Estimates for ideal, clean interfaces

* tungsten mononitride (10-10) deposited on NaInS2(10-11): ML-r2SCAN+rVV10 (remark: this method failed a lab check: work of separation) work of separation 0.34 J/m²
* cobalt disilicide (111) deposited on rhodium silicide (111): ML-r2SCAN+rVV10 work of separation 3.96 J/m²
* Co2MnSn(100) deposited on TaRu(110): ML-r2SCAN+rVV10 work of separation 4.93 J/m²
* Im-3m Mo(110) on C2/m GaTe(20-1): ML-r2SCAN+rVV10 (remark: this method failed a lab check: work of separation) work of separation 1.3 J/m²
* vanadium nitride (100) deposited on hexagonal cobalt(10-10): ML-r2SCAN+rVV10 work of separation 2.88 J/m²
* Cu6Sn5(001) deposited on niobium(110): ML-r2SCAN+rVV10 work of separation 3.13 J/m²
* yttrium monosilicide (001) deposited on rhodium(111): ML-r2SCAN+rVV10 work of separation 3.75 J/m²
* Ca3BiN(110) deposited on Ba2BiSbO6(11-20): ML-r2SCAN+rVV10 work of separation 0.82 J/m²
* Pnma Ir2Si(100) on P4/nmm CaHCl(001): ML-r2SCAN+rVV10 (remark: this method failed a lab check: work of separation) work of separation 0.6 J/m²
* film of niobium(110) on rutile-structured ruthenium dioxide (101): ML-r2SCAN+rVV10 (remark: this method has passed no lab check, and failed one on pairs that react) work of separation 4.75 J/m²
* cubic zinc sulfide (110) deposited on InPS4(100): ML-r2SCAN+rVV10 work of separation 0.31 J/m²
* CuAu3(100) deposited on strontium stannate (010): ML-r2SCAN+rVV10 (remark: this method failed a lab check: work of separation) work of separation 1.55 J/m²